Properties predicted by machine learning for real and hypothetical materials.

Calculations on the (001) Sc10SiSbS8 surface (#74) with ML-r2SCAN yield a DFT-r2SCAN OH adsorption energy of -1.38 eV.